## Br3F8H4N5O4Zn3 [Cm, #8]
ML-HSE results
estimated energy gap: 3.84 eV

## ML WS2 on an IrO2(110) electrode
ML-r2SCAN+rVV10 with HSE06 band edges results
remark: this method failed a lab check
n-type Schottky barrier: 1.56 eV

## Ag2BaS4Sn [I222, #23], temperature: 300 K
ML-r2SCAN+rVV10 results
κL (isotopically pure): 0.86 W/mK

## AlAs0.1875Sb0.8125/In0.5Al0.5As0.5P0.5 heterojunction grown on InAs0.625P0.375(001)
ML-HSE06+SOC results
remark: this method failed a lab check
valence band offset (first layer relative to the second layer): 0.46 eV

## amorphous SiO2/HfO2 gate stack with PO_x dipole layer
ML-r²SCAN results
remark: a learned potential made the glass; this method failed a lab check; the HfO2 is largely crystalline
threshold voltage shift ΔVth: -0.478 V

## Y3Mg3TiSe11 [Pbcm]
ML-HSE results
estimated energy gap: 0.00 eV

## In18MoPd36ReRu [P3, #143]
ML-r²SCAN results
compression modulus: 148 GPa

## Pm-3m ErMg(100) on a Cmce Bi2TeO6(010) substrate
ML-r2SCAN+rVV10 results
remark: this method failed a lab check
interfacial work of separation: 5.78 J/m²

## Mo2Nb2Pd3S14Sr3 [P4/mmm, #123]
ML-r2SCAN+U results
shear modulus μ: 16.6 GPa

## In8IrSr2 [P4/mmm, #123]
ML-r²SCAN results
E_f: -0.40 eV/atom

## HfPo3Sc9Te4Ti [P4/nmm, #129]
ML-HSE results
estimated energy gap: 0.00 eV

## Fm-3m Ag(100) on P-3m1 HfS2(0001)
ML-r2SCAN+rVV10 with HSE06 band edges results
remark: this method failed a lab check
n-type Schottky barrier: 0.23 eV

## potassium nickel phosphate [Pnma, #62]
ML-r2SCAN+U results
compression modulus: 85 GPa

## PdSSr [I41md, #109]
ML-r2SCAN+rVV10 results
hole effective mass: 0.63 m₀

## ZnO(0001)–Y3Ge5 interface
ML-r2SCAN with HSE06 band edges results
remark: this method failed a lab check
n-type Schottky barrier: -0.44 eV

## Fe2Ge2In12IrRh [P-62m, #189]
ML-r²SCAN results
compression modulus: 76 GPa